ML estimates (not simulated directly):

We ran ML-HSE06 on Si vacancy in Rb2Mg3In2SiO5 (Ima2) (remark: further charges may be stable) and found that its acceptor level (0/-) above E<sub>v</sub> is 1.01 eV.

When a (010)-oriented surface of Ca<sub>2</sub>KN<sub>4</sub>Re (Pmn2<sub>1</sub>) is calculated with ML-r2SCAN, the ionization potential is 3.20 eV.

When a solid solution of oxygen in silver at a temperature of 550 K is calculated with ML-r2SCAN, the Gibbs energy of GB segregation is -0.37 eV.

When the Ir(110)/ML MoSe<sub>2</sub> contact is calculated with ML-r2SCAN+rVV10 with HSE06 band edges (remark: this method failed a lab check), the Schottky barrier Φ<sub>n</sub> is 0.89 eV.

When a (310)-oriented surface of Ag<sub>2</sub>Cl<sub>4</sub>I (C2/m) is calculated with an ML model of the study of adsorption in HSE06+D4 (starting from r2SCAN+rVV10's structures), the H* adsorption energy ΔE<sub>ads</sub> (hybrid DFT, HSE06+D4) is -0.54 eV.

We ran ML-r2SCAN+rVV10 on C<sub>2</sub>CdN<sub>4</sub>Zn (I-42d) and found that its K<sub>0</sub> is 71 GPa.

We ran ML-r2SCAN on Hf<sub>3</sub>N<sub>4</sub>Y (R-3m) and found that its predicted band-gap energy is 0.00 eV.

When Cl<sub>6</sub>K<sub>2</sub>LaLi (Fm-3m) is calculated with ML-HSE06, the predicted band-gap energy is 6.28 eV.